Output of a DFT surrogate for possibly hypothetical materials (not calculations)

ML-r2SCAN+rVV10 run on single-layer WSSe (Se side down) in contact with vanadium ditelluride finished: Wad (unrelaxed) = 0.29 J m-2
ML-DFT (r2SCAN) run on Rb3Na2PuF9 (space group P-3m1) finished: hole effective mass mp* = 41 mₑ
ML-r2SCAN+rVV10 run on Cs2Pd2NpSe4 (space group C2/m), neutral Se vacancy, Se-rich finished: ΔEf = 2.51 eV
ML-r2SCAN with HSE06 band edges run on Sr3MgSe4 (space group P-43m), Se_i defect, at the chemical potential limit most favorable to the defect (remark: further charges may be stable) finished: defect formation energy E^f for a mid-gap Fermi level = 0.92 eV